ML estimates.

When Ba3B6O11F2 in P2_1, monoclinic is calculated with ML-r2SCAN, the formation energy is -3.04 eV per atom.

We ran ML-r2SCAN on Np4MnRu3 in I4/mmm, tetragonal and found that its formation energy is -0.19 eV per atom.